Task: estimate the ML-r2SCAN+rVV10 with HSE06 band edges result for single-layer WSSe (Se side down) supported on Cu(100) (remark: this method failed a lab check).
Answer: electron Schottky barrier 0.86 eV

Task: estimate the ML-r2SCAN+rVV10 with HSE06 band edges result for single-layer Sb2Te3 supported on RhTe2 (remark: this method failed a lab check).
Answer: electron Schottky barrier 0.24 eV

Q: What does ML-r2SCAN+rVV10 with HSE06 band edges give for single-layer WS2 supported on NbS2 (remark: this method failed a lab check)?
A: The electron Schottky barrier is 1.98 eV.

Task: estimate the ML-r2SCAN+rVV10 with HSE06 band edges result for single-layer HfS2 supported on Al(100) (remark: this method failed a lab check).
Answer: electron Schottky barrier 0.31 eV

Task: estimate the ML-r2SCAN+rVV10 with HSE06 band edges result for single-layer Bi2Se3 supported on Pd(100) (remark: this method failed a lab check).
Answer: electron Schottky barrier -0.47 eV

Q: What does ML-r2SCAN+rVV10 with HSE06 band edges give for single-layer ZrNCl supported on TiC(100) (remark: this method failed a lab check)?
A: The electron Schottky barrier is 0.20 eV.

Task: estimate the ML-r2SCAN+rVV10 with HSE06 band edges result for monolayer WSSe (Se side down) on Rh(110) (remark: this method failed a lab check).
Answer: electron Schottky barrier 1.08 eV

Task: estimate the ML-r2SCAN+rVV10 with HSE06 band edges result for single-layer MoS2 supported on W(111) (remark: this method failed a lab check).
Answer: electron Schottky barrier 0.72 eV

Task: estimate the ML-r2SCAN+rVV10 with HSE06 band edges result for monolayer GaTe on Ag(100) (remark: this method failed a lab check).
Answer: electron Schottky barrier 0.45 eV

Q: What does ML-r2SCAN+rVV10 with HSE06 band edges give for single-layer BiOBr supported on In(101) (remark: this method failed a lab check)?
A: The electron Schottky barrier is -0.40 eV.

Q: What does ML-r2SCAN+rVV10 with HSE06 band edges give for monolayer WSSe (Se side down) on TaC(100) (remark: this method failed a lab check)?
A: The electron Schottky barrier is 0.45 eV.

Task: estimate the ML-r2SCAN+rVV10 with HSE06 band edges result for single-layer MoSSe (Se side down) supported on graphite (remark: this method failed a lab check).
Answer: electron Schottky barrier 0.88 eV

Q: What does ML-r2SCAN+rVV10 with HSE06 band edges give for monolayer PtS2 on PdTe2 (remark: this method failed a lab check)?
A: The electron Schottky barrier is 0.74 eV.

Task: estimate the ML-r2SCAN+rVV10 with HSE06 band edges result for monolayer GaSe on Os(10-10) (remark: this method failed a lab check).
Answer: electron Schottky barrier 0.99 eV

Q: What does ML-r2SCAN+rVV10 with HSE06 band edges give for single-layer ZrSe2 supported on IrTe2 (remark: this method failed a lab check)?
A: The electron Schottky barrier is 0.26 eV.

Task: estimate the ML-r2SCAN+rVV10 with HSE06 band edges result for single-layer α-In2Se3 (tetrahedral In down) supported on Fe(110) (remark: this method failed a lab check).
Answer: electron Schottky barrier 0.36 eV